These calculated values have been blurred a little, so none is exact

We ran approximate HSE06 on Cl substituting O and migrating via a O vacancy carrying total charge +1 in hexagonal La2O3 (remark: If the spin changes on the way, to 2 unpaired electrons, the barrier in r2SCAN could be as low as 2.40 eV; If the spin changes on the way, to 2 unpaired electrons, the barrier in HSE06 could be as low as 2.57 eV) and found that its kinetic barrier to long-range diffusion (within the (0 0 1) plane) is 2.42 eV. When Cr_i carrying total charge +1 in zinc-blende ZnS (unpaired electrons: 5) is calculated with approximate r2SCAN, the kinetic barrier to long-range diffusion (in all three dimensions) is 0.67 eV. When the 0 state of Si_int in bulk 2H-WS2 is calculated with approximate HSE06, the long-range migration barrier (within the (0 0 1) plane) is 0.72 eV. When interstitial Ar atoms in charge state 0 in SiC (4H) is calculated with approximate r2SCAN (remark: At the highest saddle the closed shell isn't the lowest electronic state), the rate-limiting migration barrier (within the (0 0 1) plane) is 2.5 eV. We ran approximate r2SCAN on C_O–V_O pair [0] in SrTiO3 (tetragonal) and found that its diffusion barrier (in all three dimensions) is 2.19 eV. When Fe atom at an interstitial site in charge state +2 in GeO2 (α-quartz, unpaired electrons: 4) is calculated with approximate r2SCAN, the energy barrier for diffusion (excluding formation) (along [0 0 1]) is 0.06 eV. When Ru interstitial [+2] in zinc-blende AlAs is calculated with approximate HSE06 (remark: At the highest saddle the closed shell isn't the lowest electronic state; If the spin changes on the way, to 2 unpaired electrons, the barrier in r2SCAN in the smaller cell could be as low as 2.23 eV; If the spin changes on the way, to 4 unpaired electrons, the barrier in r2SCAN could be as low as 2.14 eV; If the spin changes on the way, to 4 unpaired electrons, the barrier in HSE06 could be as low as 2.14 eV), the kinetic barrier to long-range diffusion (in all three dimensions) is 1.91 eV. We ran approximate r2SCAN on vacancy-assisted In on Zr sites (with V_Zr) in rock-salt ZrN and found that its kinetic barrier to long-range diffusion (in all three dimensions) is 3.89 eV. When diffusing Co interstitials in charge state +1 in bixbyite Sc2O3 (unpaired electrons: 2) is calculated with approximate r2SCAN, the migration barrier (in all three dimensions) is 1.25 eV. We ran approximate HSE06 on the +2 state of diffusing Sn interstitials in GaSb (space group F-43m) (zinc-blende) and found that its energy barrier for diffusion (excluding formation) (in all three dimensions) is 1.45 eV. We ran approximate HSE06 on the +1 state of N_O bound to a nearest-neighbour O vacancy in SnO2 (space group P42/mnm) (rutile) and found that its activation energy for migration (along [0 0 1]) is 1.66 eV. We ran approximate r2SCAN on Hf on interstitial sites in charge state +4 in Ga2O3 (space group C2/m) (β-phase) (remark: In r2SCAN a form with the displaced host atom further from the guest, or the host further rearranged, lies up to 0.4 eV below the lowest compact form) and found that its activation energy for migration (along [0 0 1]) is 1.17 eV.